# Neural-network predictions (not first-principles results)

According to ML-r2SCAN meta-GGA, the (010) facet of zinc scandium indium sulfide (ZnScInS₃) [Cmcm] has a surface energy of 0.14 J/m2.
According to an ML model of a dielectric-dependent hybrid + spin-orbit coupling, β-Al0.25In0.5Ga1.25O3/β-In0.25Ga1.75O3 on β-Al0.5Ga1.5O3(010) (remark: this method failed a lab check) has a conduction band offset of β-In₀.₂₅Ga₁.₇₅O₃ with respect to β-Al₀.₂₅In₀.₅Ga₁.₂₅O₃ of 0.09 eV.
According to ML-r²SCAN+rVV10, bilayer CrAgH₂Se₆ (remark: this method failed a lab check) has an energy per unit area required to separate the layers of 0.327 J/m2.
At the ML-r2SCAN meta-GGA level, the (101̄) facet of SrZrGe₂O₇ [C2] (from the bulk band edges) shows an ionisation energy of 7.92 eV.